Estimates, from a fitted model

At room temperature the ML-estimated elastic stiffness constant C44 of Ni$_{0.1}$Zn$_{0.9}$O (Fm$\bar{3}$m, No. 225) is approximately 47 GPa.

At room temperature the ML-estimated nanoindentation hardness of ErAl$_2$O$_2$ is approximately 42.3 gigapascals.

At room temperature the ML-estimated static dielectric constant ε(0) of Ca$_2$ZnSi$_2$S$_{6.92}$Se$_{0.08}$ is approximately 12.

At room temperature the ML-estimated fundamental band gap of CdGeO$_4$Sr is approximately 3.58 eV.